Properties predicted by machine learning (not first-principles results).

According to ML-DFT-r2SCAN, F5 La1 Sr1 in No. 123 (remark: without LO-TO splitting) has a top optical phonon of 393 cm-1.